Estimated by a model fitted to DFT

monoclinic HfO$_{2}$, pair made of phosphorus at the hafnium position and silicon at the hafnium position by estimated HSE → pair binding energy (($\mathrm{P_{Hf}}$-$\mathrm{Si_{Hf}}$) (q = -5) formed from $\mathrm{P_{Hf}}$ (q = -3) + $\mathrm{Si_{Hf}}$ (q = -2), isolated defects minus complex) -0.25 eV
monoclinic ZnGaInO$_{4}$ (P2/m, monoclinic), pair made of germanium at the zinc position and scandium at the indium position, ordered alloy structure by ML-HSE → pair binding energy (neutral defects, isolated defects minus complex) 0.03 eV
rock-salt MgO, pair made of barium at the magnesium position and carbon at the oxygen position by ML-predicted HSE → pair binding energy (Fermi energy at mid-gap, isolated defects minus complex) 0.77 eV
diamond cubic Si (Fd-3m, cubic), pair made of a silver substitutional and a carbon substitutional by estimated HSE → pair binding energy (($\mathrm{Ag_{Si}}$-$\mathrm{C_{Si}}$) (q = 0) formed from $\mathrm{Ag_{Si}}$ (q = 0) + $\mathrm{C_{Si}}$ (q = 0), isolated defects minus complex) 0.77 eV
alpha-quartz GeO$_{2}$ (P3$_{1}$21, trigonal), pair made of magnesium at the germanium position and silicon at the oxygen position by ML-HSE (remark: shallow levels aren't counted) → E(−1/−2) - E$_{VBM}$ 4.98 eV
HfZrO4 (Pc), Na on Hf's site next to Si on Zr's site, an ordered alloy by surrogate HSE → pair binding energy (Fermi energy at the conduction band edge, isolated defects minus complex) -0.33 eV
corundum Al$_{2}$O$_{3}$, diffusion of the $\mathrm{Ag_{Al}}$-$\mathrm{V_{Al}}$ complex, -5 charge state by estimated r²SCAN → migration barrier 2.26 eV
tetragonal ZrO$_{2}$, $\mathrm{In_{i}}$ diffusion, +3 charge state by surrogate HSE → migration barrier 2.1 eV